# Neural-network predictions

We ran ML-r2SCAN+U+rVV10 on the manganese vanadium bromide Mn2VBr6 (space group C2/m, monoclinic) and found that its electron effective mass is 2.12 m0.
When SrCa(CO3)2 (space group R-3) is calculated with ML-r2SCAN meta-GGA, the electron effective mass is 1.23 m0.
We ran ML-r2SCAN+rVV10 on the cadmium cobalt selenide Cd3CoSe4 (space group P-43m, cubic) and found that its electron effective mass is 0.207 m0.
We ran ML-r2SCAN+rVV10 on AsS5Cl (space group P1, triclinic) and found that its electron effective mass is 1.33 m0.
We ran ML-r2SCAN+rVV10 on the nickel scandium bromide NiSc6Br10 (space group P-1, triclinic) and found that its electron effective mass is 2.58 m0.
When SrBeMnF6 (space group P312) is calculated with ML-r2SCAN+U, the electron effective mass is 0.59 m0.
When Na2K4Zn2O5 (space group C2/m) is calculated with ML-r2SCAN meta-GGA, the electron effective mass is 0.41 m0.
We ran ML-r2SCAN+rVV10 on C4H4BrCu3N6 (space group P-1) and found that its electron effective mass is 2.74 m0.
We ran ML-r2SCAN meta-GGA on Cs3In(O2)3 (space group R32, rhombohedral) and found that its electron effective mass is 1.35 m0.
We ran ML-HSE06 with spin-orbit coupling where it matters on Zn4Cd6Ge3Si7N20 (space group Pm) (carriers: electrons) and found that its electron effective mass is 0.31 m0.
When Li3SBr (space group R3, rhombohedral) is calculated with ML-r2SCAN meta-GGA, the electron effective mass is 0.43 m0.
We ran ML-r2SCAN meta-GGA on Ba2GaN2H (space group Pnma, orthorhombic) and found that its electron effective mass is 0.92 m0.